Estimated by a model fitted to DFT

ML-r2SCAN+rVV10 predicts that YIr$_{2}$(111) on a Cu$_{3}$Al(100) substrate has a work of separation of 3.42 J/m².
ML-r2SCAN+rVV10 predicts that Pm-3m PrHg(110) on Fm-3m LaMg3(110) has a work of separation of 1.84 J/m².
ML-r2SCAN+rVV10 gives CuAl(11$\bar{2}$) on an YNiSb(110) substrate (remark: this method failed a lab check: work of separation) a work of separation of 2.36 J/m².
ML-r2SCAN+rVV10 predicts that AuSn$_{4}$(001) on an YZn(111) substrate has a work of separation of 2.59 J/m².
ML-r2SCAN+rVV10 predicts that Na(111) on a tetragonal MoO$_{2}$(001) substrate has a work of separation of 1.21 J/m².
ML-r2SCAN+rVV10 gives Cmcm CaTi2O4(001) on Pm-3m Ti3AlN(110) a work of separation of 2.87 J/m².
ML-r2SCAN+rVV10 predicts that TiB$_{2}$(10$\bar{1}$2) on a Cu$_{2}$ZnSiTe$_{4}$(110) substrate (remark: this method failed a lab check: work of separation) has a work of separation of 2.21 J/m².
ML-r2SCAN+rVV10 predicts that Co(0001) on top of Ni$_{2}$Si(101) (remark: this method has passed no lab check, and failed one on pairs that react) has a work of separation of 4.16 J/m².
ML-r2SCAN+rVV10 predicts that Ti$_{5}$Si$_{3}$(10$\bar{1}$0) on a Li(100) substrate has a work of separation of 1.86 J/m².
ML-r2SCAN+rVV10 predicts that NaErS$_{2}$(10$\bar{1}$4) on a rhombohedral LaAlO$_{3}$(01$\bar{1}$2) substrate has a work of separation of 0.97 J/m².
ML-r2SCAN+rVV10 gives a P6_3mc CdSe(11-20)/Fm-3m Cs2PtCl6(100) stack a work of separation of 0.19 J/m².
ML-r2SCAN+rVV10 predicts that Cd(10$\bar{1}$0) on a tetragonal BaTiO$_{3}$(110) substrate (remark: this method failed a lab check: work of separation) has a work of separation of 0.75 J/m².
ML-r2SCAN+rVV10 gives Pm-3m TmIn3(110) on P63/mcm Sc5Si3(10-10) a work of separation of 2.35 J/m².
ML-r2SCAN+rVV10 predicts that ilmenite-type CaSnO$_{3}$(01$\bar{1}$2) on a Pr$_{2}$O$_{2}$Se(01$\bar{1}$1) substrate has a work of separation of 1.15 J/m².
ML-r2SCAN+rVV10 predicts that SiC$_{2}$N$_{4}$(100) on a SnSe$_{2}$(0001) substrate has a work of separation of 0.19 J/m².
ML-r2SCAN+rVV10 predicts that P4mm PbTiO3(100) on Pna21 ZnCl2(100) has a work of separation of 0.79 J/m².
ML-r2SCAN+rVV10 gives Pt$_{2}$Si$_{3}$(10$\bar{1}$0) on a HfMo$_{2}$(100) substrate a work of separation of 4.58 J/m².
ML-r2SCAN+rVV10 gives InNbO$_{4}$(010) on a MgPdF$_{6}$(01$\bar{1}$2) substrate a work of separation of 0.83 J/m².
ML-r2SCAN+rVV10 gives cubic C(111) on a RuAs$_{2}$(101) substrate a work of separation of 3.86 J/m².
ML-r2SCAN+rVV10 predicts that TmTl(110) on a NdMg$_{2}$(111) substrate has a work of separation of 1.79 J/m².
ML-r2SCAN+rVV10 predicts that Rh(100) on an AgYTe$_{2}$(001) substrate (remark: this method failed a lab check: work of separation) has a work of separation of 2.38 J/m².
ML-r2SCAN+rVV10 gives Fm-3m HfB12(111) on Fm-3m Pd(111) a work of separation of 4.9 J/m².
ML-r2SCAN+rVV10 predicts that Ta$_{3}$S$_{2}$(010) on an Al(111) substrate has a work of separation of 0.52 J/m².
ML-r2SCAN+rVV10 predicts that SrTiN$_{2}$(001) on a HgI$_{2}$(001) substrate has a work of separation of 0.48 J/m².